{"formula": "a-GeS3", "xc": "ML-r²SCAN+D3", "remark": "a learned potential made the glass", "estimated gap without tail states [eV]": 2.45}
{"formula": "palladium hydride contact to AlGaN2(000-1)", "xc": "ML-r²SCAN with HSE06 band edges", "remark": "this method failed a lab check", "electron barrier [eV]": 1.72}
{"formula": "nitrogen in tungsten at 650 K", "xc": "ML-r2SCAN meta-GGA", "free energy of segregation to grain boundaries [eV]": -2.83}
{"formula": "NaHg5", "sg": "P6/mmm", "xc": "ML-r2SCAN meta-GGA", "bulk modulus [GPa]": 23.5}